Crystal & Symmetry & Method & Result \\
\hline
Sn3Mo9S20 & I-42m & ML-r2SCAN & effective hole mass for density of states calculations 5.9 m_e \\
monoclinic NaCd$_4$(BO$_3$)$_3$ & Pm & ML-r²SCAN shifted to the HSE06 gap & Abbe value 37.0 \\